Predictions of a model fitted to DFT for known or invented materials.

trigonal Ac₃Lu₄BO₁₂ (P3m1) was studied in ML-r2SCAN, where its predicted bandgap equals 3.88 eV.

amorphous Zr₅₉Ni₃₄Mg₇ was studied in ML-r2SCAN (remark: a learned potential made the glass), where its E_form equals -0.18 eV per atom.

Within ML-r2SCAN, the (110) surface of Hf5Co8Ga5 (I4/m) is found to have an electron work function of 3.81 eV.

the Ba₀.₅Sr₀.₅ZrO₃/YGa₀.₅In₀.₅O₃ heterojunction grown on KTaO₃(001) was studied in an ML model of a dielectric-dependent hybrid with spin–orbit coupling (remark: this method failed a lab check), where its valence band offset Ev(Ba₀.₅Sr₀.₅ZrO₃) − Ev(YGa₀.₅In₀.₅O₃) equals -0.36 eV.

Within ML-r2SCAN, CsHf3Zr3NO11 (C2/c) is found to have a static εr of 12.9.

cubic MnHfF₆ (Fm-3m) was studied in ML-r2SCAN+U (remark: without LO-TO splitting), where its maximum zone-center phonon frequency (no LO-TO splitting) equals 659 cm^-1.

Within ML-r2SCAN, from the Fermi surface, tetragonal Sc₂RhGa₈ (P4/mmm) is found to have a mean free-carrier plasma frequency ωpl of 5.20 eV.

Within ML-r2SCAN with HSE06 band edges, Si on Al's site in SrLa2Al2O7 (I4/mmm) (remark: further charges may be stable) is found to have a (+/0) defect level above the top of the valence band of 4.29 eV.

a CoSi₂(110) (Fm-3m) contact on HfSiO₄(110) (I4₁/amd) was studied in ML-r2SCAN+rVV10 with HSE06 band edges (remark: this method failed a lab check), where its electron Schottky barrier equals 2.37 eV.

the monoclinic Ag₂As₂O₇(110) surface (C2/m) was studied in ML-r2SCAN, where its surface formation energy equals 0.41 J/m^2.

KF(100) (Fm-3m) grown on Ca₅P₃O₁₂F(0001) (P6₃/m) was studied in ML-r2SCAN+rVV10 (remark: this method failed a lab check), where its separation work equals 0.51 J/m^2.

amorphous Ge33As7Ga8S48Te4 was studied in ML-HSE06 (remark: a learned potential made the glass), where its predicted gap without tail states equals 2.19 eV.